# ML estimates for real and hypothetical materials

| formula | symmetry | theory | bulk modulus [GPa] |
|---|---|---|---|
| CoRh5 | Cmmm, No. 65 | ML-DFT (r2SCAN) | 258 |
| Se2O | C2, No. 5 | ML-r2SCAN+rVV10 | 17.6 |
| SnGe4Te5 | R3m, No. 160 | ML-r2SCAN+rVV10 | 36.2 |
| KCdN | P63/mmc, No. 194 | ML-DFT (r2SCAN) | 47.2 |
| YB | Fm-3m | ML-DFT (r2SCAN) | 82 |
| SrYIr4 | F-43m | ML-DFT (r2SCAN) | 189 |
| Ho3TlC | Pm-3m, No. 221 | ML-r2SCAN+rVV10 | 90 |
| H13C12N5O5 | P21/c | ML-r2SCAN+U | 15.1 |
| RbSr7Fe14Ni2P30 | I4/mmm, No. 139 | ML-DFT (r2SCAN) | 94 |
| La2Pt4In3Si | R3m, No. 160 | ML-DFT (r2SCAN) | 111 |
| In3PtSi4 | Pm | ML-DFT (r2SCAN) | 85 |
| V2Ga3Al4 | C2/m | ML-DFT (r2SCAN) | 108 |